NdSe(100) (Fm$\bar{3}$m)/CsAuCl$_{3}$(001) (I4/mmm) Schottky contact
functional: ML-r²SCAN+rVV10 with HSE06 band edges
remark: this method failed a lab check; 4f levels left out
n-SBH: 0.01 eV